Surrogate-model predictions for known or invented materials (not calculations):

According to ML-r²SCAN, Ag<sub>8</sub>O<sub>10</sub>SrTa<sub>3</sub> in I-4m2 has an ε<sub>2</sub> at 3 eV excluding the intraband (Drude) term of 2.70.
At the ML-r²SCAN level, Au<sub>2</sub>NbOs in P4/mmm shows an ε<sub>2</sub> at 3 eV excluding the intraband (Drude) term of 19.5.
According to ML-r²SCAN, SnTaTc in Fddd has an ε<sub>2</sub> at 3 eV excluding the intraband (Drude) term of 22.9.
At the ML-r²SCAN level, Co<sub>2</sub>Hf<sub>2</sub>In in P4/mbm shows an ε<sub>2</sub> at 3 eV excluding the intraband (Drude) term of 16.7.
According to ML-r²SCAN, PdRh<sub>2</sub>Te<sub>6</sub> in Pm-3m has an ε<sub>2</sub> at 3 eV excluding the intraband (Drude) term of 11.7.
At the ML-r²SCAN level, CTiZr<sub>3</sub> in Pm-3m shows an ε<sub>2</sub> at 3 eV excluding the intraband (Drude) term of 15.4.
At the ML-r²SCAN level, Ag<sub>3</sub>Ca<sub>4</sub>Pt in Pmm2 shows an ε<sub>2</sub> at 3 eV excluding the intraband (Drude) term of 5.12.
According to ML-r²SCAN, GaPRu<sub>2</sub> in Cmcm has an ε<sub>2</sub> at 3 eV excluding the intraband (Drude) term of 15.7.
At the ML-r²SCAN level, La<sub>2</sub>Mg<sub>3</sub>Pd<sub>4</sub> in Cmce shows an ε<sub>2</sub> at 3 eV excluding the intraband (Drude) term of 11.1.
According to ML-r²SCAN, Ca2MgMo2 in P4/mbm has an ε<sub>2</sub> at 3 eV excluding the intraband (Drude) term of 12.1.
According to ML-r²SCAN, AgAu<sub>2</sub>Ga<sub>2</sub>Ni<sub>3</sub>Pt<sub>4</sub> in C2/m has an ε<sub>2</sub> at 3 eV excluding the intraband (Drude) term of 11.4.
According to ML-r²SCAN, La2CuIn8 in P4/mmm has an ε<sub>2</sub> at 3 eV excluding the intraband (Drude) term of 9.1.
According to ML-r²SCAN, AuLa<sub>2</sub>Mn<sub>2</sub>N<sub>2</sub>SnSr<sub>2</sub> in P-1 has an ε<sub>2</sub> at 3 eV excluding the intraband (Drude) term of 8.9.
According to ML-r²SCAN, Ga<sub>2</sub>Ni<sub>4</sub>Y in P4<sub>2</sub>/mnm has an ε<sub>2</sub> at 3 eV excluding the intraband (Drude) term of 10.3.
According to ML-r²SCAN, HfMnZn4FeIr in P4/mmm has an ε<sub>2</sub> at 3 eV excluding the intraband (Drude) term of 13.7.
According to ML-r²SCAN, Au<sub>3</sub>Co<sub>2</sub>LaScZn<sub>4</sub> in Pca2<sub>1</sub> has an ε<sub>2</sub> at 3 eV excluding the intraband (Drude) term of 12.1.
According to ML-r²SCAN, MnNSc<sub>3</sub> in Cmmm has an ε<sub>2</sub> at 3 eV excluding the intraband (Drude) term of 10.0.
According to ML-r²SCAN+rVV10, As<sub>3</sub>SrY<sub>2</sub> in P-3m1 has an ε<sub>2</sub> at 3 eV excluding the intraband (Drude) term of 4.55.
At the ML-r²SCAN level, GaInPdZr in F-43m shows an ε<sub>2</sub> at 3 eV excluding the intraband (Drude) term of 16.2.
At the ML-r²SCAN level, Au<sub>2</sub>Gd<sub>2</sub>LaPtTl<sub>3</sub> in P4/mmm shows an ε<sub>2</sub> at 3 eV excluding the intraband (Drude) term of 11.7.
According to ML-r²SCAN, Ga<sub>2</sub>NiTa<sub>3</sub>Tm in Fd-3m has an ε<sub>2</sub> at 3 eV excluding the intraband (Drude) term of 15.0.
At the ML-r²SCAN level, ErGa<sub>6</sub>Ti<sub>5</sub> in Cm shows an ε<sub>2</sub> at 3 eV excluding the intraband (Drude) term of 14.4.
According to ML-r²SCAN, Cu<sub>8</sub>SiZn<sub>2</sub> in C2/m has an ε<sub>2</sub> at 3 eV excluding the intraband (Drude) term of 9.9.
According to ML-r²SCAN, Ca<sub>2</sub>Mg<sub>4</sub>NiPt<sub>3</sub> in P-4m2 has an ε<sub>2</sub> at 3 eV excluding the intraband (Drude) term of 7.78.